Ca₄Pt₂Zn₃ [C2/m]
functional: ML-r2SCAN
predicted band gap: 0.00 eV

CaAgCoF6 [Pmmm]
functional: ML-HSE06
high-frequency dielectric constant: 2.68

LiSr3MoO6 [C2/c]
functional: ML-HSE06
predicted band gap: 1.47 eV

Zn₂Ga₁₀Sn [Fmmm]
functional: ML-r2SCAN
predicted band gap: 0.00 eV